Properties predicted by machine learning for possibly hypothetical materials (not first-principles results).

- Hf2NiCu (P4/mmm): ML-r²SCAN predicted band gap including spin-orbit coupling 0.00 eV